Estimates, from a fitted model

# ML-estimated transverse sound velocity [km/s]; ML-estimated heat conductivity [W/(cm K)]; ML-estimated highest phonon frequency [cm^-1]; ML-estimated Debye temperature [kelvin]; ML-estimated formation energy [eV per atom]
barium hafnium antimonide (BaHfSb) = 1.9 0.0320 165 187 -0.81
zinc arsenide (Zn3As14) = 2.4 0.0273 264 270 -0.13
FeCd = 2.2 0.281 219 277 0.15
lutetium palladium cobalt antimonide (LuPd0.99Co0.01Sb) = 2.2 0.0309 173 256 -1.13
zirconium sodium sulfide (ZrNa4S4) (P-1, no. 2) = 2.4 0.0172 379 280 -1.54
lutetium selenide (Lu2Se3) = 2.0 0.0308 199 216 -2.02
barium magnesium arsenide (BaMg2As2) = 2.9 0.0495 272 318 -1.09
KCaH3N2 = 3.0 0.0393 3056 371 -0.61